These calculated values have been blurred a little, so none is exact

## monoclinic HfO2 (space group P21/c, No. 14), Si_Hf-Al_Hf
approximate HSE results
remark: some electrons of Al_Hf–Si_Hf(-3) may be the host's own; some electrons of Si_Hf(-2) may be the host's own
binding energy Eb for (Al_Hf–Si_Hf) (q = -3) formed from Al_Hf (q = -1) + Si_Hf (q = -2) (positive if bound): 0.05 eV